- GaBiCaB2O7 (Cmm2): ML-r2SCAN refractive index 1.99